ML estimates for possibly hypothetical materials.

| Compound | Theory | Remark | Result |
|---|---|---|---|
| film of RbDyS2(10-14) [R-3m] on LuVO4(110) [I4_1/amd] | ML-r²SCAN+rVV10 with HSE06 band edges | 4f levels left out | valence band offset Ev(RbDyS2) − Ev(LuVO4) 3.11 eV |
| film of GeO2(10-10) [P3_121] on SnF3(111) [Fm-3m] | ML-r²SCAN+rVV10 with HSE06 band edges | - | valence band offset Ev(GeO2) − Ev(SnF3) -1.85 eV |